compound; symmetry; system; method; heat of solution with respect to the pure elemental solute [eV]
Mo; Pm-3n, cubic; isolated Te solute atom; ML-r2SCAN; 1.10